# Neural-network predictions for possibly hypothetical materials (not first-principles results)

amorphous Co76Ti24 oxide
functional: ML-r2SCAN+rVV10
remark: a learned potential made the glass
material density: 5.09 g/cm3

amorphous Si75Al14Sr11 oxide
functional: ML-r2SCAN+rVV10
remark: a learned potential made the glass
material density: 2.58 g/cm3

glassy strontium barium boron oxynitride (Ba/(Sr+Ba+B) = 0.31, B/(Sr+Ba+B) = 0.07, N/(N+O) = 0.42)
functional: ML-r2SCAN+rVV10
remark: a learned potential made the glass
material density: 4.54 g/cm3

glassy Al0.6K0.4O1.1
functional: ML-r2SCAN+rVV10
remark: a learned potential made the glass
material density: 2.58 g/cm3